{"compound": "Ca3GaAlSi2", "space_group": "Imm2", "method": "ML-r2SCAN", "modulus of rigidity [GPa]": 40.5}
{"compound": "ZnGdRhO4", "space_group": "Imma", "method": "ML-r2SCAN", "modulus of rigidity [GPa]": 50}
{"compound": "Cu2Nb2Te3Se", "space_group": "C2", "method": "ML-r2SCAN", "modulus of rigidity [GPa]": 31.2}
{"compound": "HfRuRh2In2", "space_group": "P4/nmm", "method": "ML-r2SCAN", "modulus of rigidity [GPa]": 79}
{"compound": "HgMo3S6", "space_group": "P-3m1", "method": "ML-r2SCAN+rVV10", "modulus of rigidity [GPa]": 27.4}
{"compound": "CaCd2O3", "space_group": "Imm2", "method": "ML-r2SCAN", "modulus of rigidity [GPa]": 17.2}
{"compound": "Ga2MgMnO6", "space_group": "P2_1/c", "method": "ML-r2SCAN+U", "modulus of rigidity [GPa]": 92}
{"compound": "HfLa2Cu", "space_group": "P4/mmm", "method": "ML-r2SCAN", "modulus of rigidity [GPa]": 25.5}